{"formula": "Ti₃O₃N₂", "sg": "Cmcm, No. 63", "case": "Al at the Ti position (Al_Ti)", "xc": "ML-r2SCAN with HSE06 band edges", "remark": "further charges may be stable", "charge-state transition level (-1/0) referenced to the VBM [eV]": 0.34}
{"formula": "Mg₂ZnS₃", "sg": "Cc, No. 9", "case": "Ti at the S position (Ti_S)", "xc": "ML-r2SCAN with HSE06 band edges", "remark": "further charges may be stable", "charge-state transition level (-1/0) referenced to the VBM [eV]": 3.08}
{"formula": "LiCuO", "sg": "I4/mmm, No. 139", "case": "Cl at the O position (Cl_O)", "xc": "ML-DD-RSH-CAM", "remark": "further charges may be stable", "charge-state transition level (-1/0) referenced to the VBM [eV]": 2.45}
{"formula": "Sc2CF2", "sg": "P-3m1", "case": "Si on C's site", "xc": "ML-r2SCAN+rVV10 with HSE06 band edges", "remark": "further charges may be stable", "charge-state transition level (-1/0) referenced to the VBM [eV]": 1.59}
{"formula": "Na₃Cd₂SbO₆", "sg": "C2/c, No. 15", "case": "Na vacancy (V_Na)", "xc": "ML-r2SCAN with HSE06 band edges", "remark": "further charges may be stable", "charge-state transition level (-1/0) referenced to the VBM [eV]": 0.97}
{"formula": "Bi₄In₂O₉", "sg": "P2₁/c, No. 14", "case": "Pb at the Bi position (Pb_Bi)", "xc": "ML-DD-RSH-CAM", "remark": "further charges may be stable", "charge-state transition level (-1/0) referenced to the VBM [eV]": 1.17}
{"formula": "LaZnPO", "sg": "P4/nmm, No. 129", "case": "Rh at the Zn position (Rh_Zn)", "xc": "ML-r2SCAN with HSE06 band edges", "remark": "further charges may be stable", "charge-state transition level (-1/0) referenced to the VBM [eV]": 0.78}
{"formula": "SiS₂", "sg": "I4̄2d, No. 122", "case": "Br at the S position (Br_S)", "xc": "ML-HSE06", "remark": "further charges may be stable", "charge-state transition level (-1/0) referenced to the VBM [eV]": 3.12}